{"formula": "glassy 59.2In₂O₃·21.7SiO₂·7.5Al₂O₃·11.7ZnO", "xc": "ML-r²SCAN+rVV10", "remark": "a learned potential made the glass", "Young's modulus [GPa]": 104}
{"formula": "amorphous Sr52Zr27La21 oxide", "xc": "ML-r²SCAN+rVV10", "remark": "a learned potential made the glass", "Young's modulus [GPa]": 71}
{"formula": "glassy B₀.₅₂Sc₀.₄₈O₀.₇₃₄N₀.₅₁", "xc": "ML-r²SCAN+rVV10", "remark": "a learned potential made the glass", "Young's modulus [GPa]": 109}
{"formula": "glassy Ge₉As₄₁Se₂₃S₂₇", "xc": "ML-r²SCAN+rVV10", "remark": "a learned potential made the glass", "Young's modulus [GPa]": 17}
{"formula": "glassy 70.2TiO₂·23.4GeO₂·6.4P₂O₅", "xc": "ML-r²SCAN+rVV10", "remark": "a learned potential made the glass", "Young's modulus [GPa]": 87}
{"formula": "amorphous Te58Si42 oxide", "xc": "ML-r²SCAN+rVV10", "remark": "a learned potential made the glass", "Young's modulus [GPa]": 52}
{"formula": "non-crystalline Co₅₃Al₁₂Sc₄B₃₁", "xc": "ML-r2SCAN", "remark": "a learned potential made the glass; the modulus is about 15% above a fully relaxed glass's", "Young's modulus [GPa]": 196}
{"formula": "glassy 74.2HfO₂·17.6Y₂O₃·8.2Al₂O₃", "xc": "ML-r²SCAN+rVV10", "remark": "a learned potential made the glass", "Young's modulus [GPa]": 139}
{"formula": "amorphous Hf84Ga16 oxide", "xc": "ML-r²SCAN+rVV10", "remark": "a learned potential made the glass", "Young's modulus [GPa]": 146}
{"formula": "glassy Ni₂₉Pb₂₃B₁₅P₃₃", "xc": "ML-r2SCAN", "remark": "a learned potential made the glass; the modulus is about 15% above a fully relaxed glass's", "Young's modulus [GPa]": 52}
{"formula": "amorphous Al49Co31Ti20 oxide", "xc": "ML-r²SCAN+rVV10", "remark": "a learned potential made the glass", "Young's modulus [GPa]": 136}
{"formula": "glassy Al₀.₃₇Hf₀.₃₆Si₀.₂₇O₀.₇₂₆N₀.₇₂₆", "xc": "ML-r²SCAN+rVV10", "remark": "a learned potential made the glass", "Young's modulus [GPa]": 168}
{"formula": "amorphous Ir88Ca7Al5 oxide", "xc": "ML-r²SCAN+rVV10", "remark": "a learned potential made the glass", "Young's modulus [GPa]": 88}
{"formula": "glassy C₈₀H₂₀ (at.%, mass density 2.746 g cm⁻³)", "xc": "ML-r²SCAN+rVV10", "remark": "a learned potential made the glass", "Young's modulus [GPa]": 538}
{"formula": "amorphous Nb39Cu26Y24Sc11 oxide", "xc": "ML-r²SCAN+rVV10", "remark": "a learned potential made the glass", "Young's modulus [GPa]": 96}
{"formula": "non-crystalline Fe₄₉Zr₁₈Si₁₅P₁₈", "xc": "ML-r2SCAN", "remark": "a learned potential made the glass; the modulus is about 15% above a fully relaxed glass's", "Young's modulus [GPa]": 147}
{"formula": "glassy 75SiO₂·25P₂O₅", "xc": "ML-r²SCAN+rVV10", "remark": "a learned potential made the glass", "Young's modulus [GPa]": 59}
{"formula": "glassy Si₀.₅₆Al₀.₂₇Ge₀.₁₁Y₀.₀₆O₁.₄₇₅N₀.₂₄", "xc": "ML-r²SCAN+rVV10", "remark": "a learned potential made the glass", "Young's modulus [GPa]": 99}
{"formula": "glassy 81SiO₂·15.5Al₂O₃·3.6B₂O₃", "xc": "ML-r²SCAN+rVV10", "remark": "a learned potential made the glass", "Young's modulus [GPa]": 71}
{"formula": "glassy Hf₂₅Sb₂₂Te₂₀Se₃₃", "xc": "ML-r²SCAN+rVV10", "remark": "a learned potential made the glass", "Young's modulus [GPa]": 36}
{"formula": "glassy 62.2Ta₂O₅·31.9GeO₂·5.9Ga₂O₃", "xc": "ML-r²SCAN+rVV10", "remark": "a learned potential made the glass", "Young's modulus [GPa]": 85}
{"formula": "glassy 56.3SnO₂·14.9Ga₂O₃·28.7ZnO", "xc": "ML-r²SCAN+rVV10", "remark": "a learned potential made the glass", "Young's modulus [GPa]": 121}
{"formula": "amorphous W82P12B6", "xc": "ML-r2SCAN", "remark": "a learned potential made the glass; the modulus is about 15% above a fully relaxed glass's", "Young's modulus [GPa]": 231}
{"formula": "glassy Si₀.₈Y₀.₂O₀.₈₁₅N₀.₇₂₃", "xc": "ML-r²SCAN+rVV10", "remark": "a learned potential made the glass", "Young's modulus [GPa]": 140}